Machine-learning estimates, not calculations

Q: What does estimated DFT-HSE06 give for an As–Lu defect pair (As_Hf–Lu_Hf) in polar orthorhombic HfO₂ [Pca2₁, orthorhombic] (remark: shallow levels aren't counted)?
A: The (0/2-) transition level above the valence band is 3.53 eV.

Q: What does ML-estimated DFT-HSE06 give for Ag on Al's site next to interstitial H in wurtzite AlN [P63mc] (remark: shallow levels aren't counted)?
A: The acceptor ionization energy (0/1-) is 1.52 eV.

Q: What does ML-DFT-HSE06 give for an As–N defect pair (As_Ge–Nᵢ) in α-Ge (remark: shallow levels aren't counted)?
A: The (1+/0) donor level above the valence band is 0.07 eV.

Task: estimate the ML-predicted DFT-HSE06 result for B on Ga's site next to Sr on Ga's site in InGaZnO4 [P2/m] (an ordered alloy) (remark: shallow levels aren't counted).
Answer: (1+/0) donor level above the valence band 0.52 eV

Task: estimate the ML-DFT-HSE06 result for a Ca–Se defect pair (Ca_Si–Se_O) in alpha-quartz SiO₂ (remark: shallow levels aren't counted).
Answer: (1-/2-) double acceptor level above the valence band 4.78 eV

Q: What does ML-estimated DFT-HSE06 give for a Cl–Sn defect pair (Cl_P–Sn_In) in zinc-blende InP [F4̄3m, cubic] (remark: shallow levels aren't counted)?
A: The (2+/1+) double donor level above the valence band is 0.47 eV.

Q: What does ML-DFT-HSE06 give for a Mo–Sr defect pair (Mo_Si–Sr_C) in 4H-SiC [P6₃mc, hexagonal] (remark: shallow levels aren't counted)?
A: The acceptor ionization energy (0/1-) is 2.16 eV.

Q: What does surrogate DFT-HSE06 give for a Sb–Na defect pair (Sb_Zr–Naᵢ) in monoclinic ZrO₂ (remark: shallow levels aren't counted)?
A: The (2+/0) transition level above the valence band is 3.34 eV.